Properties predicted by machine learning for known or invented materials.

amorphous Al50Zr30La20 oxide / ML-r2SCAN+rVV10 (remark: a learned potential made the glass) / density 4.69 g/cm³